{"formula": "KMn5Ge3", "sg": "P4/nmm", "case": "(103) surface", "xc": "ML-DFT (r2SCAN)", "WF [eV]": 3.59}
{"formula": "Ag2InAlO4", "sg": "P-3m1", "case": "C on O's site", "xc": "ML-r2SCAN with HSE06 band edges", "remark": "further charges may be stable", "acceptor ionization energy (0/-1) [eV]": 1.76}
{"formula": "Co2 Ge1", "sg": "Immm", "xc": "ML-revTPSS", "predicted VBM–CBM gap [eV]": 0.00}
{"formula": "Ca₀.₅Sr₀.₅TiO₃/YIn₀.₅Ga₀.₅O₃ heterojunction, pseudomorphic on BaZrO₃(001)", "xc": "an ML model of a dielectric-dependent hybrid + SOC", "remark": "this method failed a lab check", "valence band offset (Sr₀.₅Ca₀.₅TiO₃ relative to YGa₀.₅In₀.₅O₃) [eV]": 0.47}
{"formula": "Al1 Ni6 V1 (11-23)", "sg": "P6₃/mmc", "xc": "ML-RPBE", "ΔE_ads(COOH) at the RPBE level [eV]": -1.14}
{"formula": "B6 N6 Zn1 (10-10)", "sg": "P31m", "xc": "ML-DFT (r2SCAN)", "valence band maximum below the vacuum level [eV]": 4.85}
{"formula": "amorphous Zn57As43 oxide", "xc": "ML-DFT (r2SCAN)", "remark": "a learned potential made the glass", "low-frequency dielectric constant": 11.0}
{"formula": "Bi1 Ca2 In1 Sc2 Se8", "sg": "C2/c", "xc": "ML-r2SCAN+rVV10", "electron band mass [m0]": 0.45}
{"formula": "melt-quenched amorphous Ti₆₀Zr₂₉Co₁₁", "xc": "ML-DFT (r2SCAN)", "remark": "a learned potential made the glass", "dens. [g/cm^3]": 5.64}
{"formula": "Au", "sg": "Fm-3m", "case": "dilute Sn solute", "xc": "ML-DFT (r2SCAN)", "enthalpy of dissolution of the solute from its elemental form [eV]": 0.10}
{"formula": "Ge₀.₂₁₈₇₅Si₀.₇₈₁₂₅/Ge heterojunction, pseudomorphic on Si₀.₃₇₅Ge₀.₆₂₅(001)", "xc": "ML-HSE06 + SOC", "remark": "this method failed a lab check", "valence band offset (Si₀.₇₈₁₂₅Ge₀.₂₁₈₇₅ relative to Ge) [eV]": -0.62}
{"formula": "Al3 Pd2 Se16 Ta4", "sg": "Pmmn", "xc": "ML-DFT (PBEsol)", "K_0 [GPa]": 32.1}
{"formula": "Ni2 S4 Si1", "sg": "Fd-3m", "xc": "ML-DFT (r2SCAN)", "predicted VBM–CBM gap [eV]": 0.54}
{"formula": "Ca1 N36 Na9 Zr24", "sg": "P2", "xc": "ML-r2SCAN+rVV10", "predicted VBM–CBM gap [eV]": 0.00}
{"formula": "Al1 Na4 S8 Sc3", "sg": "R-3m", "xc": "ML-DFT (r2SCAN)", "enthalpy of formation [eV atom⁻¹]": -1.83}
{"formula": "Ag1 Al1 Be1 Se3", "sg": "P2₁", "xc": "ML-DFT (r2SCAN)", "ε_elec from r2SCAN": 6.03}
{"formula": "amorphous Si54Pb33Fe13 oxide", "xc": "ML-r2SCAN+rVV10", "remark": "a learned potential made the glass", "dens. [g/cm^3]": 4.80}
{"formula": "GeTe (germanium telluride)", "sg": "Pnma", "case": "V_Te migration, ion charge: -2, path: the easiest", "xc": "ML-r2SCAN+rVV10 on a learned potential's paths", "E_mig [eV]": 0.51}
{"formula": "Bi2 Ca4 Ho1 Nb1 O13", "sg": "P2₁/c", "xc": "ML-DFT (r2SCAN)", "average lattice thermal conductivity κ_L at room temperature without isotope scattering (Boltzmann transport equation, r2SCAN) [W/m-K]": 2.33}
{"formula": "O2CdSnTeSe3", "sg": "P1", "xc": "ML-r2SCANh", "predicted VBM–CBM gap [eV]": 1.86}
{"formula": "Ca3 Cs2 N20 Ti10", "sg": "P-1", "xc": "ML-PBEsol+U", "remark": "without LO-TO splitting", "highest-frequency Γ mode without LO–TO splitting [cm-1]": 1630}
{"formula": "B1 Ca2 In1 S5", "sg": "Cmc2₁", "xc": "ML-DFT (r2SCAN)", "high-frequency relative permittivity": 5.68}
{"formula": "crystalline VWN₂ electrode on Al₂O₃, with 4.5 interfacial O atoms per nm²", "xc": "ML-DFT (r2SCAN)", "remark": "a learned potential made the glass; this method failed a lab check", "EWF [eV]": 5.23}
{"formula": "amorphous Ag38Se36S26", "xc": "ML-r2SCAN with HSE06's shift", "remark": "a learned potential made the glass; this method failed a lab check", "predicted Tauc gap energy E_T [eV]": 0.84}
{"formula": "La4 Mg1 O9 V1", "sg": "Cmmm", "xc": "ML-r2SCAN+U", "m_h [m0]": 15.6}
{"formula": "Ca1 Ge1 Ni1 (0 0 1)", "sg": "Pnma", "xc": "ML-RPBE", "ΔE_ads(CO) at the RPBE level [eV]": -0.90}
{"formula": "Mg8 N6 Zn1", "sg": "P6₃/mcm", "case": "substitutional Ga on the Zn site", "xc": "an ML model of the study of a defect (r2SCAN, against HSE06's band edges)", "remark": "further charges may be stable", "defect formation enthalpy at mid-gap E_F under the growth conditions most favourable to the defect [eV]": 0.06}
{"formula": "Ba2AuN", "sg": "Cmcm", "case": "Au and Ba on each other's sites, charge: 0", "xc": "ML-DFT (r2SCAN)", "formation energy of a close antisite pair [eV]": 2.67}
{"formula": "Ge2 Hf1 Se4 (10-11)", "sg": "R-3m", "xc": "ML-r2SCAN+rVV10", "specific surface energy [J/m2]": 0.35}
{"formula": "Sc5Pt2Hf3Sn3Cd2", "sg": "C2", "xc": "ML-DFT (r2SCAN)", "enthalpy of formation [eV atom⁻¹]": -0.72}
{"formula": "MgFe4Al", "sg": "C2/m", "xc": "ML-DFT (r2SCAN)", "K_0 [GPa]": 120}
{"formula": "Br3 Hg3 P1", "sg": "Pnma", "xc": "ML-r2SCAN+rVV10", "m_h [m0]": 1.44}